Q: What does ML-r2SCAN give for Mn2GaNi8Au in F-43m, No. 216?
A: The bulk modulus is 182 GPa.

Q: What does ML-r2SCAN give for KTlCS3 in Cc?
A: The electronic permittivity by r2SCAN is 4.59.

Task: estimate the ML-r2SCAN result for the (110) SZO surface in Pm-3m, No. 221.
Answer: ionization energy 6.09 eV

Task: estimate the ML-HSE06 result for a Zr-on-Sc antisite defect in CaSc2ZrO6 in R3, No. 146 (remark: further charges may be stable).
Answer: transition level above valence band (+1/0) 5.34 eV

Q: What does ML-r2SCAN+rVV10 with HSE06 band edges give for a N substitutional on O in Sr4As2O in I4/mmm, No. 139 (remark: further charges may be stable)?
A: The transition level above valence band (0/-1) is 0.40 eV.

Task: estimate the ML-r2SCAN result for Be4Sb2SiTe3 in C222 (at 300 K).
Answer: isotopically pure lattice thermal conductivity 55 W/(m K)

Task: estimate the ML-r2SCAN+rVV10 result for amorphous La47Bi19Ta19Al15 oxide (remark: a learned potential made the glass).
Answer: Young's modulus 77 GPa

Task: estimate the ML-r2SCAN+rVV10 result for the (10-14) Y8AsTe4S3 surface in R-3m, No. 166.
Answer: surface energy 0.75 J/m²

Task: estimate the ML-r2SCAN result for the (131) K2Co3Se4 surface in Fmmm, No. 69.
Answer: ionization energy 4.21 eV

Q: What does ML-HSE06 give for Hg2HfO4 in C2/m, No. 12 (remark: without LO-TO splitting)?
A: The highest zone-center phonon is 738 cm⁻¹.

Task: estimate the ML-r2SCAN+rVV10 result for bilayer AuAgCl4 (remark: this method failed a lab check).
Answer: work of separation 0.233 J/m²

Q: What does ML-r2SCAN give for a neutral Ti vacancy in Ti2IrIn in I4/mmm (Ti-rich)?
A: The formation energy is 1.47 eV.

Q: What does ML-r2SCAN give for the CoZr/SiO2 interface (remark: a learned potential made the glass; this method failed a lab check)?
A: The effective work function is 3.48 eV.

Q: What does ML-r2SCAN give for Pt5Se4 in I41/amd, No. 141 (remark: without LO-TO splitting)?
A: The highest zone-center phonon is 262 cm⁻¹.

Task: estimate the ML-r2SCAN result for amorphous Fe70B14Si16 (remark: a learned potential made the glass).
Answer: formation energy -0.05 eV/atom

Q: What does ML-r2SCAN+rVV10 give for Rb2LaPuTe4 in P2/m?
A: The electron effective mass is 15.3 electron masses.

Task: estimate the ML-HSE06 result for KErSiS4 in P212121, No. 19 (remark: 4f levels left out).
Answer: predicted band gap 3.89 eV

Task: estimate the ML-r2SCAN result for an amorphous SiO2/HfO2 stack with a layer of silver oxide (remark: a learned potential made the glass; this method failed a lab check; the HfO2 is largely crystalline).
Answer: threshold shift -0.945 V

Task: estimate the ML-r2SCAN+rVV10 result for CsNa13Zn4GeP10 in F222.
Answer: shear modulus 21.9 GPa

Q: What does ML-r2SCAN+rVV10 give for amorphous Ge45Se43Al12 (remark: a learned potential made the glass)?
A: The formation energy is -0.27 eV/atom.

Q: What does ML-r2SCAN+rVV10 with HSE06 band edges give for the cubic SrS(100)/hexagonal CdS(10-10) heterojunction?
A: The valence offset (film less substrate) is -0.14 eV.

Task: estimate the ML-r2SCAN+rVV10 with HSE06 band edges result for the tetragonal HgCdTe2(100) [zincblende (110)]/rhombohedral BiAlO3(11-20) heterojunction.
Answer: valence offset (film less substrate) 2.22 eV

Q: What does ML-r2SCAN+rVV10 give for C28H26Hf2O4Zr in C2, No. 5?
A: The hole mass is 10.3 m_e.

Q: What does ML-r2SCAN give for K2Hf2ZrGeF12 in P-1, No. 2?
A: The electron effective mass is 6.8 electron masses.